Estimated by a model fitted to DFT

rhombohedral Ti2O3(0001) with a cubic Cu3Au(111) overlayer | surrogate r2SCAN+rVV10 | interfacial work of separation: 2.09 J/m^2
orthorhombic MgB4(100) with a bcc K(111) overlayer | surrogate r2SCAN+rVV10 (remark: this method failed a lab check: work of separation) | interfacial work of separation: 0.96 J/m^2
orthorhombic SiSe2(110) with a tetragonal BaNb4O6(100) overlayer | surrogate r2SCAN+rVV10 (remark: this method failed a lab check: work of separation) | interfacial work of separation: 0.48 J/m^2
trigonal BaZnO2(01-12) with a body-centered tetragonal In(101) overlayer | surrogate r2SCAN+rVV10 (remark: this method failed a lab check: work of separation) | interfacial work of separation: 0.88 J/m^2
cubic Ir(110) with a hexagonal Hf5Al3N(10-10) overlayer | surrogate r2SCAN+rVV10 | interfacial work of separation: 5.45 J/m^2
tetragonal Sr2ZnN2(001) with a CaCu5-type ThIr5(0001) overlayer | surrogate r2SCAN+rVV10 (remark: this method failed a lab check: work of separation) | interfacial work of separation: 2.17 J/m^2
hexagonal Zr5Si3(10-10) with a hexagonal CuS(0001) overlayer | surrogate r2SCAN+rVV10 | interfacial work of separation: 4.25 J/m^2
I4/mcm Ta2Ni(110) on P213 CoSi(110) | surrogate r2SCAN+rVV10 | interfacial work of separation: 4.92 J/m^2
cubic K2PtCl6(111) with an orthorhombic Sr2PdO3(001) overlayer | surrogate r2SCAN+rVV10 | interfacial work of separation: 0.63 J/m^2
tetragonal LaCuOSe(100) with a fcc Pd(111) overlayer | surrogate r2SCAN+rVV10 (remark: this method failed a lab check: work of separation) | interfacial work of separation: 1.72 J/m^2
hexagonal TaSi2(0001) with a cubic Ir(111) overlayer | surrogate r2SCAN+rVV10 | interfacial work of separation: 5.83 J/m^2
tetragonal VNi3(001) with a tetragonal NbAs(103) overlayer | surrogate r2SCAN+rVV10 | interfacial work of separation: 3.63 J/m^2